Estimates, from a fitted model

For each compound: ML-estimated formation enthalpy [eV/atom]; ML-estimated Debye temperature [K]; ML-estimated modulus of compression [GPa]
La₀.₆Pr₀.₄N₀.₉₄ is -1.61, 340, 120
BrF₄Tl is -1.41, 160, 20
SrCa4F10 is -4.24, 470, 79
Gd₀.₉₇La₀.₀₃CoO₂.₉₆₈ is -2.60, 470, 180
Gd₆O₁₂S₃Tb₄ is -3.69, 370, 130
BiCoSe₃ is -0.34, 190, 42
Hg₃Yb is -0.44, 130, 53
Ag₂O₃Zr is -1.91, 280, 110
V₂Rh₄.₅₉Au₀.₄₁ is -0.28, 420, 240
AuI3 is -0.06, 100, 13
Ga₃I₁₀K is -0.75, 110, 11
GaI is -0.43, 150, 20
CeO₁₄V₅ is -2.59, 370, 66
O₄V₅ [I4/m, no. 87] is -2.04, 570, 180
MnNb2Sn3O9 is -2.18, 340, 80
Na₂S₃ is -0.84, 270, 21
PtSn₃ is -0.39, 220, 90
Mg₆Si₅Zr₂ is -0.40, 500, 80
Hg₂Sm is -0.55, 180, 66
C₃Sb₂ is 0.47, 270, 42
RbSnI5 is -0.78, 95, 8
CrLi₇N₄ is -0.73, 700, 77
PbSc₄ is -0.42, 290, 62